Estimates, from a fitted model

# ML-estimated characteristic Debye temperature [K]; ML-estimated bulk modulus K [GPa]; ML-estimated formation enthalpy [eV/atom]; ML-estimated mean atomic volume [Å³]; ML-estimated thermal conductivity [W/m·K]
HNTe2: 190 25.0 0.22 19.5 3.14
TmAg2Cl2: 180 51 -1.2 22 24.0
Tb2SiRh2: 260 117 -1.0 19.2 13.5
LaPtRh4: 300 179 -0.42 17.2 17.7
BMoAs: 560 214 -0.36 12.5 23.3
Sb3Ru: 270 103 -0.23 24 4.72
AuNi2Al [Fm-3m, no. 225]: 330 179 -0.39 13.0 58
CsCuF3: 230 30.2 -2.4 17.0 1.28
LaV0.03Cr0.97Ge3: 260 83 -0.52 19.1 3.09
BaMn6Ni10: 350 117 -0.16 13.8 15.4
ScCrGe3: 330 100 -0.43 16.4 5.2
MgRu2O3S3: 430 139 -1.2 13.6 9.0
SMn2P2 [I4/mmm, no. 139]: 470 90 -0.61 14.1 7.5
MgPt1.25Se0.03Sb0.97: 250 118 -0.72 19.3 17.8
In0.15Ga0.85P: 410 83 -0.49 21 20.0
HfAlCu2 [Fm-3m, no. 225]: 310 137 -0.37 14.7 41.4
Re3Ge6.93Ga0.07: 430 177 -0.04 15.5 13.4
Nd2PdP3: 320 102 -1.3 21 9.0
chromium selenide bromide: 210 19.3 -0.9 23 3.70
Ir2Mo: 440 332 -0.30 14.4 44.1
ZrHf2Al: 250 107 -0.29 21 16.0
NaTi2F4: 420 66 -3.0 12.5 2.64
HoIr3: 200 214 -0.59 16.9 12.9
KH8C3AsN6: 280 15.3 -0.08 11.1 1.96